Read every value below as a machine-learned estimate of what the stated method would give, not as a calculation or measurement. Some random noise has been added.

What does surrogate r2SCAN give for the energy of segregation (dopant at the optimal interface site minus dopant in the semiconductor) of a substitutional S atom placed at the amorphous TiZrO4-on-Ge(001) interface (remark: an idealized interface; a learned potential made the glass)? about -1.9 eV.
Modelling As on the Si sublattice where NbNi3 meets Si(111) (remark: an idealized interface) with surrogate r2SCAN, one finds that the interfacial segregation energy (energy at the preferred interface site, taking the semiconductor interior as zero) is -0.5 eV.
[surrogate r2SCAN] The minimum segregation energy (interface minus semiconductor interior, at the most favourable site) for substitutional Al on the Si site at the SiGe(110) face beneath a layer of Ti5Ge3 (remark: an idealized interface) is -0.4 eV.
The value we adopt for the surrogate r2SCAN bulk-to-interface transfer energy (dopant energy at the best interface site minus that in the semiconductor) of W at an interstitial site at the buried interface of CuTe-covered Si(001) (remark: an idealized interface) is about -0.3 eV.
Q: What is the surrogate r2SCAN solute segregation energy (energy with the dopant at its preferred interface site less that with it in the semiconductor) for the W/Si(110) interface with the Bi_Si substitutional defect (remark: an idealized interface)? A: about -0.95 eV.
[surrogate r2SCAN] The segregation energy per dopant atom for the Na_i defect at the plane of contact between Hf5Si3 (Mn5Si3 type) and Si(111) (remark: an idealized interface) is -0.3 eV.
In surrogate r2SCAN, the dopant segregation energy (positive if the dopant prefers the semiconductor interior to every interface site) associated with an interstitial Au atom at the Si(001) face beneath a layer of Zr5Pb3 (remark: an idealized interface) is -3.0 eV.
Here the segregation energy (energy change on moving the dopant from inside the semiconductor to its most stable interface site) for an extra Ti atom between lattice sites located at the Si(110)/YZn boundary (remark: an idealized interface) is given by surrogate r2SCAN as -1.72 eV.
In the case of substitutional In at the interface between amorphous Lu0.8Nb0.2O1.7 and Ge(001) (remark: an idealized interface; a learned potential made the glass), the segregation energy (negative when the best interface site is more stable than a site inside the semiconductor) from surrogate r2SCAN is -0.6 eV.
For one F atom in an interstitial position at the buried interface of Pt2Ge (Fe2P type)-covered Si(001) (remark: an idealized interface), the interfacial segregation energy expected from surrogate r2SCAN is -2.11 eV.
Turning to an interstitial Fe atom at an interface site in the V3Pd/Si(110) stack (remark: an idealized interface), the surrogate r2SCAN segregation energy per atom (most stable interface position minus a position inside the semiconductor) amounts to -1.88 eV.
The predicted segregation energy per dopant atom for interstitial O at the interface of Ca5Ge3 (relaxed from COD 1525750) on SiGe(001) (remark: an idealized interface), using surrogate r2SCAN, is about -2.06 eV.
